Surrogate-model predictions

ML-estimated r²SCAN+rVV10 gives tetragonal InGaSb2(112) [zincblende (110)]/cubic PbSe(100) an interfacial work of separation of 0.4 J/m2.
ML-estimated r²SCAN+rVV10 gives Pm-3m TiRe(100) on I4/mmm KrF2(112) (remark: this method failed a lab check: work of separation) an interfacial work of separation of 6.8 J/m2.
ML-estimated r²SCAN+rVV10 predicts that the MoSi2(001)–Pt(001) interface (remark: this method has passed no lab check, and failed one on pairs that react) has an interfacial work of separation of 5.3 J/m2.
ML-estimated r²SCAN+rVV10 gives hexagonal Co(10-10)/hexagonal Ti2InN(0001) an interfacial work of separation of 4.9 J/m2.
ML-estimated r²SCAN+rVV10 predicts that L12 NbIr3(100)/tetragonal CoGa3(001) has an interfacial work of separation of 4.9 J/m2.
ML-estimated r²SCAN+rVV10 gives the PtSi(111)–Ag(001) interface (remark: this method has passed no lab check, and failed one on pairs that react) an interfacial work of separation of 2.1 J/m2.
ML-estimated r²SCAN+rVV10 gives Cmcm YGe3(010) on P63/mmc InGaO3(0001) (remark: this method failed a lab check: work of separation) an interfacial work of separation of 2.4 J/m2.
ML-estimated r²SCAN+rVV10 predicts that the LaScO3(100)–Au(001) interface (remark: this method failed a lab check: a work of adhesion's change between two substrates) has an interfacial work of separation of 1.1 J/m2.
ML-estimated r²SCAN+rVV10 gives hexagonal Hf2S(10-12)/tetragonal Ta2Ni(110) an interfacial work of separation of 4.2 J/m2.
ML-estimated r²SCAN+rVV10 gives monoclinic Pt6Si5(001)/hexagonal Ta3AlC2(0001) an interfacial work of separation of 4.4 J/m2.
ML-estimated r²SCAN+rVV10 gives tetragonal HfH2(101)/tetragonal InPS4(100) (remark: this method failed a lab check: work of separation) an interfacial work of separation of 1 J/m2.
ML-estimated r²SCAN+rVV10 gives orthorhombic Ti6Ge5(110)/trigonal Ti3O(10-10) an interfacial work of separation of 3.6 J/m2.
ML-estimated r²SCAN+rVV10 predicts that hexagonal Pm(0001)/chalcopyrite AgAlTe2(110) (remark: this method failed a lab check: work of separation) has an interfacial work of separation of 1.6 J/m2.
ML-estimated r²SCAN+rVV10 gives orthorhombic Nb5B6(010)/cubic HfB12(100) an interfacial work of separation of 4.9 J/m2.
ML-estimated r²SCAN+rVV10 predicts that cubic ScAs(100)/rock-salt ThSe(100) has an interfacial work of separation of 0.8 J/m2.
ML-estimated r²SCAN+rVV10 predicts that hexagonal Hf(0001)/rutile RuO2(110) has an interfacial work of separation of 5.9 J/m2.
ML-estimated r²SCAN+rVV10 gives tetragonal Ta2Si(211)/cubic LiCl(100) (remark: this method failed a lab check: work of separation) an interfacial work of separation of 0.4 J/m2.
ML-estimated r²SCAN+rVV10 predicts that hexagonal Ru(10-11)/tetragonal Sn(110) has an interfacial work of separation of 3.2 J/m2.
ML-estimated r²SCAN+rVV10 predicts that the SnO(001)–CuZn(110) interface (remark: this method failed a lab check: a work of adhesion's change between two substrates) has an interfacial work of separation of 0.8 J/m2.
ML-estimated r²SCAN+rVV10 predicts that tetragonal Hf2Ge(101)/orthorhombic HfSi(210) has an interfacial work of separation of 3 J/m2.
ML-estimated r²SCAN+rVV10 predicts that L10 NbIr(110)/cubic ScAl3(110) has an interfacial work of separation of 4.1 J/m2.
ML-estimated r²SCAN+rVV10 gives 413 MAX phase AlTi4N3(0001)/orthorhombic Li2PdO2(001) (remark: this method failed a lab check: work of separation) an interfacial work of separation of 4.3 J/m2.
ML-estimated r²SCAN+rVV10 gives tetragonal NbP(001)/bcc W(100) an interfacial work of separation of 4.6 J/m2.
ML-estimated r²SCAN+rVV10 predicts that R-3c GaBO3(10-11) on F-43m CdTe(110) has an interfacial work of separation of 0.4 J/m2.
ML-estimated r²SCAN+rVV10 gives tetragonal TaO2(100)/cubic La(111) an interfacial work of separation of 1.9 J/m2.
ML-estimated r²SCAN+rVV10 gives Pb(001) on Mo-ended SrMoO3(001) (cubic perovskite structure) (remark: this method has passed no lab check, and failed one on pairs that react) an interfacial work of separation of 0.9 J/m2.
ML-estimated r²SCAN+rVV10 gives the corundum-structured Al2O3(01−12)–Os(0001) interface (remark: this method failed a lab check: a work of adhesion's change between two substrates) an interfacial work of separation of 1.5 J/m2.
ML-estimated r²SCAN+rVV10 predicts that L12 VIr3(100)/kagome CoSn(0001) has an interfacial work of separation of 5.3 J/m2.
ML-estimated r²SCAN+rVV10 gives P63/mmc Zn(10-10) on P21/m V2O5(001) (remark: this method failed a lab check: work of separation) an interfacial work of separation of 1 J/m2.
ML-estimated r²SCAN+rVV10 predicts that hexagonal Na3P(0001)/wurtzite-derived Zn2PN3(100) has an interfacial work of separation of 0.9 J/m2.
ML-estimated r²SCAN+rVV10 gives rhombohedral PdCoO2(0001)/AlB2-type YSi2(10-10) an interfacial work of separation of 4.6 J/m2.
ML-estimated r²SCAN+rVV10 predicts that tetragonal BaTiO3(100)/hexagonal MnTe(10-10) has an interfacial work of separation of 0.5 J/m2.